Crystal, Space group, Theory, Result
AgBiIF3, I-4c2, ML-DFT-r2SCAN, effective hole mass 1.85 m₀
MnF2·2H2O, C2/m, ML-r²SCAN+rVV10, effective hole mass 9.7 m₀
SrLa4Si3O13, P63, "ML-r²SCAN, averaged at 300 K, over all directions", average effective mass of holes 4.9 m₀
O15H22Ca2, P-6m2, ML-r²SCAN+rVV10, effective hole mass 13.1 m₀
RbBa3TaO6, R-3c, ML-DFT-r2SCAN, effective hole mass 5.3 m₀
MnZr2F11, C2/c, ML-DFT-r2SCAN, effective hole mass 11.1 m₀
ScInMgF6, P3m1, ML-r²SCAN+rVV10, effective hole mass 2.43 m₀
K2SmCrGeSe6, P21, ML-r²SCAN+rVV10, effective hole mass 1.48 m₀